triclinic Cs$_3$Ni(GeO$_3$)(PO$_4$) in P$\bar{1}$, triclinic by ML-r²SCAN+U -> hole effective mass 26 mₑ
tetragonal V$_5$Sb$_4$(1 0 0) in I4/m, tetragonal by ML-DFT-r2SCAN -> specific surface energy 0.7 J m⁻²
Rb$_2$S (110)/Ca$_2$ZnN$_2$ (110) junction by ML-r²SCAN+rVV10 with HSE06 band edges -> valence band lineup (Rb$_2$S measured from Ca$_2$ZnN$_2$) -1.1 eV
orthorhombic ScInSe$_3$ in Cmc2$_1$, orthorhombic, neutral selenium vacancy, Se-rich limit by ML-DFT-r2SCAN -> E$_f$ 1.9 eV
monoclinic Al$_5$Cd$_2$Bi$_9$O$_{23}$ in Cc, monoclinic by ML-DFT-r2SCAN -> hole effective mass 7 mₑ
triclinic Zr$_2$Sn$_2$PoIN$_3$ in P1, triclinic by ML-r²SCAN+rVV10 -> predicted bandgap energy 0.1 eV
monoclinic Sr$_3$GaO$_2$(1 0 0) in P2$_1$/m, monoclinic by ML-DFT-r2SCAN -> work function φ 2.5 eV
glassy Ge$_{13}$Si$_{42}$Se$_{45}$ by ML-r²SCAN+rVV10 (remark: a learned potential made the glass) -> mass density (ρ) 3.6 g/cm3